Surrogate-model predictions

Au(001) bonded to NbO(110)
functional: estimated r2SCAN+rVV10
remark: this method has passed no lab check, and failed one on pairs that react
work of separation (WoS): 2.6 J/m2

Fm-3m TiC(100) on Fm-3m Li2Se(110)
functional: estimated r2SCAN+rVV10
remark: this method failed a lab check: work of separation
work of interfacial separation: 0.64 J/m2

I4/mmm WSi2(101) on I4/mmm Ba2ZnN2(101)
functional: estimated r2SCAN+rVV10
remark: this method failed a lab check: work of separation
work of interfacial separation: 0.82 J/m2

P6/mmm YCo5(10-10) on top of Fddd TiGe2(111)
functional: estimated r2SCAN+rVV10
work of interfacial separation: 3.29 J/m2

P63/m Nb3S4(10-10) on Pnma YScO3(100)
functional: estimated r2SCAN+rVV10
remark: this method failed a lab check: work of separation
work of interfacial separation: 1.48 J/m2

R-3m NaScO2(10-14) on top of Pnma AlO2H(100)
functional: estimated r2SCAN+rVV10
work of interfacial separation: 0.65 J/m2

Pm-3m TiIr3(111) on R-3 MgPdF6(0001)
functional: estimated r2SCAN+rVV10
remark: this method failed a lab check: work of separation
work of interfacial separation: 3.5 J/m2

Cmcm FeAl6(100) on top of Pm-3m SrMg(100)
functional: estimated r2SCAN+rVV10
work of interfacial separation: 1.8 J/m2

Fd-3m YPt2(100) on top of P63/mmc Re(10-10)
functional: estimated r2SCAN+rVV10
work of interfacial separation: 3.58 J/m2

Bi(0001) bonded to OsO2(101)
functional: estimated r2SCAN+rVV10
remark: this method has passed no lab check, and failed one on pairs that react
work of separation (WoS): 0.92 J/m2

Fm-3m Th(100) on top of Cmcm SrSn(010)
functional: estimated r2SCAN+rVV10
work of interfacial separation: 1.05 J/m2

Fm-3m Co(100) on top of P6/mmm YCu5(10-10)
functional: estimated r2SCAN+rVV10
work of interfacial separation: 3.35 J/m2